Estimated by a model fitted to DFT

With estimated r²SCAN+rVV10, we obtain for a tetragonal thallium indium diselenide (110)/tetragonal silver gallium sulfide (110) junction a work of separation of 0.94 J/m². With estimated r²SCAN+rVV10, we obtain for an orthorhombic antimony trisulfide (101)/rhombohedral NaInS$_{2}$(10$\bar{1}$4) junction a work of separation of 0.31 J/m².